Rough figures, taken from calculations and perturbed at random.

The approximate r2SCAN energy barrier for migration within the (0 0 1) plane for Ti-vacancy-assisted migration of Ti-site Cr in titanium (P6_3/mmc, hexagonal, hcp) is about 0.23 eV.
In this work, the barrier to long-range migration in three dimensions for C migration by the vacancy mechanism in Al2O3 (R-3c, corundum, on O's site, paired with a vacancy of O, charge 0) at the approximate HSE06 level is 2.8 eV.
For a system consisting of Ge-vacancy-assisted migration of Ge-site Sb in germanium (Fd-3m, cubic, diamond-cubic, 2- charge state, unpaired electrons: 1) (remark: At the lowest form or the saddle a carrier is only weakly bound, and spreads over much of the supercell; The program warned of excitonic_instability at the lowest form or on the highest hop, so an electronic state may not be the lowest), the approximate HSE06 barrier to long-range migration in three dimensions is 0.88 eV.
In the case of interstitial Ag (Ag_i) diffusion in hafnium oxide (Pca2_1, orthorhombic, polar orthorhombic, neutral charge state, unpaired electrons: 1), the [0 0 1] migration barrier from approximate HSE06 is about 1.44 eV.
Evaluating the barrier to long-range migration in three dimensions for interstitial Zr (Zr_i) diffusion in YAG (Ia-3d, cubic, garnet, 4+ charge state) (remark: In r2SCAN a form with the displaced host atom further from the guest, or the host further rearranged, lies up to 0.2 eV below the lowest compact form) with approximate r2SCAN gives 2.0 eV.
For interstitial Zr (Zr_i) diffusion in hafnium oxide (Pca2_1, orthorhombic, polar orthorhombic, 2+ charge state, unpaired electrons: 2) (remark: The search reached its limit of time before it had tried every likely hop, so a lower path is likelier than usual; r2SCAN's barrier changed by +0.51 eV from the smaller supercell to the larger, so it may not be converged in the cell's size; If the spin changes on the way, to 0 unpaired electrons, the barrier in r2SCAN could be as low as 2.00 eV; If the spin changes on the way, to 0 unpaired electrons, the barrier in HSE06 could be as low as 2.05 eV), the energy barrier for migration within the (0 1 0) plane at the approximate HSE06 level of theory is 2.65 eV.
